Predictions of a model fitted to DFT for possibly hypothetical materials (not first-principles results):

formula, symmetry, case, theory, remark, result
a-Te₀.₇₁Se₀.₂Ga₀.₀₉, -, -, ML-hybrid DFT (HSE06), a learned potential made the glass, estimated band gap (tail states excluded) 1.23 eV
Sc₃V₂Pt₃S₃O₁₈, "Pmmn, no. 59", -, "ML-r2SCAN+U, with HSE06's ε∞", -, static k value 9.6
Co(0001)/LaGaO₃(010) interface, -, -, ML-r2SCAN+rVV10, this method failed a lab check, ideal work of separation (W_sep) 2.29 J/m^2
Er₂CuGe₆ (113) surface, "Amm2, no. 38", -, ML-DFT (r2SCAN), -, surface formation energy 0.98 J/m^2
a-Y₀.₃₆Hf₀.₃₂Si₀.₃₂Ox, -, -, ML-r2SCAN+rVV10, a learned potential made the glass, material density 5.73 g/cc
Ca3MgSe4, Cmmm, -, ML-DFT (r2SCAN), -, electronic contribution to the dielectric constant from r2SCAN 5.29
FePt₄Ga₃, "R3, no. 146", -, ML-DFT (r2SCAN), -, Drude plasma energy ħΩ_p 2.96 eV
Fm-3m CaF2(110) on C2/c ZrMo2O8(20-1), -, -, ML-r2SCAN+rVV10 with HSE06 band edges, -, valence band offset E_v(CaF₂) − E_v(ZrMo₂O₈) -1.46 eV
Te₈AgSn₂, "C2/m, no. 12", -, ML-DFT (r2SCAN), -, estimated energy band gap 0.00 eV
Y3Ga6Ge3Pt8Rh4, P4/mmm, -, ML-DFT (r2SCAN), -, bulk modulus B_0 169 GPa
"Ti₂AlC–Si(110) interface, with Bi segregated at the interface", -, -, ML-r2SCAN with HSE06 band edges, this method failed a lab check, barrier height Φ_Bn 0.23 eV
Ba2GeSe4, P21/m, "Ba on Ge's site, in the growth that favours it most", ML-r2SCAN+rVV10 with HSE06 band edges, further charges may be stable, energy of defect formation with the Fermi level at the gap centre 3.00 eV
"NiP₃–Si(100) interface, with Y segregated at the interface", -, -, ML-DFT (r2SCAN), -, interfacial energy γ 0.21 J/m^2
PdB2, P63/mmc, (21-30) surface, ML-r2SCAN+rVV10, -, work function φ 5.00 eV
zirconium, "P6₃/mmc, no. 194", dilute Tb dopant, ML-DFT (r2SCAN), -, enthalpy of dissolution of the solute from its elemental form 0.33 eV
monolayer ZrSe2 on PtTe, -, -, ML-r2SCAN+rVV10 with HSE06 band edges, this method failed a lab check, barrier height Φ_Bn 0.24 eV